KCu3Se2 [C2/m] by ML-DFT-r2SCAN → electronic dielectric permittivity ε_el (r2SCAN meta-GGA) 8.2
Sc2Sr2Se5 [Cmc21] by ML-DFT-HSE06 → high-frequency dielectric constant 6.24